According to ML-r²SCAN with HSE06 band edges, a Ge_Cd center in stannite CdCu2GeS4 (remark: further charges may be stable) has a (0/+1) thermodynamic transition level above the valence band edge of 0.55 eV. At the ML-r²SCAN with HSE06 band edges level, a Va_Al center in AlCuN4Si2 (#7) (remark: further charges may be stable) shows a (0/+1) thermodynamic transition level above the valence band edge of 0.54 eV. According to ML-r²SCAN+rVV10, bilayer Y2Te2S (remark: this method failed a lab check) has a work of separation of 0.271 J m⁻². According to ML-r²SCAN+rVV10 with HSE06 band edges, Fm-3m LiBr(100) on I-42d CuGaSe2(101) has a ΔEv (LiBr relative to CuGaSe2) of -2.10 eV.